Machine-learning estimates for materials that may not exist (not simulated directly)

[ML-r²SCAN with hybrid band edges] a-Al₀.₉Ta₀.₁O₁.₆/3C-SiC stack (remark: a learned potential made the glass; this method failed a lab check): CBO (insulator relative to the semiconductor) = 2.42 eV
[ML-r²SCAN] Ga₂Si₅O₁₃ [C2/c]: CBM effective mass = 0.50 m₀
[ML-HSE06] La2(CN2)3 [C2/c]: predicted energy band gap = 4.09 eV
[ML-r²SCAN+rVV10] amorphous Bi73Lu27 oxide (remark: a learned potential made the glass): energy of formation = -1.93 eV atom⁻¹